Approximate values: calculated results with some random noise added.

Approximate DFT-r2SCAN unrelaxed W_sep for amorphous HfSiO4 covered by crystalline Ni, with 7 interfacial O atoms per nm² (remark: a learned potential made the glass): 1.6 J m-2.
The approximate DFT-r2SCAN (0 0 1) in-plane migration barrier for Ta-vacancy-assisted migration of Ta-site Ti in TaN (tantalum mononitride) (#187, WC-type) is about 3.8 eV.
In approximate DFT-HSE06, the binding energy E_b (neutral defects, energy released on pairing) associated with Ge substituting for La neighboring Hf substituting for La in hexagonal lanthana (remark: the host may rearrange around Ge_La–Hf_La(0); a level of Hf_La(0) may be missing) is 2.33 eV.
Approximate HSE06 + spin-orbit coupling segregation energy relative to the bulk for Sn_Si at the a-Ti0.62Si0.38/Si contact (sample 2, plane 1, site 1, neighbours: 2 Ti, 5 Si): about 0.36 eV.
The short answer is that the approximate DFT-HSE06 metastable E(+/2+) - E_VBM for N on O's site in MgO (Fm-3m) is 0.0 eV.
The metastable E_CBM - E(0/+) obtained with approximate DFT-HSE06 for B substituting for Be neighboring H at an interstitial site in wurtzite beryllia (#186) is about 5.8 eV.
Property: interfacial segregation energy relative to bulk InP; system: sulfur sitting on arsenic or phosphorus sites where the In0.5Ga0.5As layer meets the underlying InP(001) (1.43·10¹⁴ at./cm²); approximate DFT-r2SCAN value: 0.00 eV.
What does approximate DFT-r2SCAN give for the lowest total energy found for defects 4.4 Å apart minus that of the nearest pair in the -4 charge state of C substituting for O neighboring Mg substituting for Zr in baddeleyite (zirconium dioxide)? about -0.9 eV.
For the ΔE_v (GaN relative to Al0.1875Ga0.8125N) for the interface of GaN with AlGaN (18.75% Al), strained to GaN (0001) (remark: this method failed a lab check: barrier for holes), the approximate HSE06 + spin-orbit coupling value is 0.25 eV.
Q: What is the approximate DFT-r2SCAN interfacial segregation energy relative to bulk Si0.5Ge0.5 for the Cu interstitial at the interface between Si0.5Ge0.5 and the Si(110) substrate (0.6·10¹⁴ at./cm²) (remark: the alloy is an ordered stand-in)? A: about -0.22 eV.
